Surrogate-model predictions

compound; theory; remark; result
V (110) on top of Si-terminated W5Si3-structured W5Si3 (110); ML-predicted r2SCAN+rVV10; this method has passed no lab check, and failed one on pairs that react; separation work 4.77 J m-2
Ti3InN (110) on LaLuO3 (100); ML-predicted r2SCAN+rVV10; this method failed a lab check: work of separation; ideal work of separation (W_sep) 2.52 J m-2
P63/mmc ZrNi3(10-11) on C2/m MnPS3(001); ML-predicted r2SCAN+rVV10; this method failed a lab check: work of separation; ideal work of separation (W_sep) 2.14 J m-2
TiAl (101) on top of Sn-terminated 211 MAX-structured Ti2SnC (0001); ML-predicted r2SCAN+rVV10; this method has passed no lab check, and failed one on pairs that react; separation work 2.8 J m-2
Nb5Ge3 (110) on Fe (110); ML-predicted r2SCAN+rVV10; -; ideal work of separation (W_sep) 4.19 J m-2
AgTaF6 (001) on Ca2ZnN2 (001); ML-predicted r2SCAN+rVV10; -; ideal work of separation (W_sep) 1.15 J m-2
Mo3B2 (100) on FeSn (20-21); ML-predicted r2SCAN+rVV10; -; ideal work of separation (W_sep) 3.33 J m-2
TaO2 (110) on trigonal La2O3 (0001); ML-predicted r2SCAN+rVV10; this method failed a lab check: work of separation; ideal work of separation (W_sep) 1.96 J m-2
Au(111) on Nb-ended Nb2AlC(0001) (211 MAX structure); ML-predicted r2SCAN+rVV10; this method has passed no lab check, and failed one on pairs that react; separation work 4.16 J m-2
RuAs2 (001) on InP (110); ML-predicted r2SCAN+rVV10; -; ideal work of separation (W_sep) 1.45 J m-2
AlO2H (100) on RuAs2 (010); ML-predicted r2SCAN+rVV10; -; ideal work of separation (W_sep) 0.27 J m-2
AuZn (100) on Cu (100); ML-predicted r2SCAN+rVV10; -; ideal work of separation (W_sep) 2.95 J m-2
Pm-3m LaPb3(100) on R-3 CrI3(0001); ML-predicted r2SCAN+rVV10; this method failed a lab check: work of separation; ideal work of separation (W_sep) 0.72 J m-2
MgAl2O4 (100) on SrSnO3 (010); ML-predicted r2SCAN+rVV10; -; ideal work of separation (W_sep) 2.46 J m-2
Ni(111) on Li3PO4(110) (lithiophosphate structure); ML-predicted r2SCAN+rVV10; this method failed a lab check: a work of adhesion's change between two substrates; separation work 0.65 J m-2
TaC (100) on MgSe2 (110); ML-predicted r2SCAN+rVV10; this method failed a lab check: work of separation; ideal work of separation (W_sep) 0.94 J m-2
RbF (100) on NaInS2 (10-14); ML-predicted r2SCAN+rVV10; -; ideal work of separation (W_sep) 0.47 J m-2
P-6m2 NbN(10-11) on P63mc MoN(10-11); ML-predicted r2SCAN+rVV10; -; ideal work of separation (W_sep) 5.54 J m-2
Ta2B (001) on PtAs2 (100); ML-predicted r2SCAN+rVV10; this method failed a lab check: work of separation; ideal work of separation (W_sep) 3.9 J m-2
YB2 (11-20) on CoAl (110); ML-predicted r2SCAN+rVV10; -; ideal work of separation (W_sep) 2.86 J m-2
Mo (110) on GdGaO3 (001); ML-predicted r2SCAN+rVV10; this method failed a lab check: work of separation; ideal work of separation (W_sep) 2.46 J m-2
Fm-3m TaC(100) on I4/mmm CaO2(001); ML-predicted r2SCAN+rVV10; this method failed a lab check: work of separation; ideal work of separation (W_sep) 4.49 J m-2
P6222 NbGe2(10-10) on P63/mmc Zr2InN(10-10); ML-predicted r2SCAN+rVV10; -; ideal work of separation (W_sep) 2.52 J m-2
Pt (001) on top of C40-structured NbSi2 (0001); ML-predicted r2SCAN+rVV10; this method has passed no lab check, and failed one on pairs that react; separation work 5.02 J m-2